{"formula": "Sr2Sn16Pt18S19", "sg": "Pna21", "xc": "ML-r2SCAN", "mean linear CTE at 300 K [10⁻⁶/K]": 8}